Crystal	Space group	Functional	Result
tetragonal LaNi₄B₄	P4₂/n	ML-r2SCAN	bulk over shear modulus 2.4
monoclinic Ag₃ScCl₆	P2₁/c	ML-r²SCAN+rVV10	gap slope with pressure -36 meV/GPa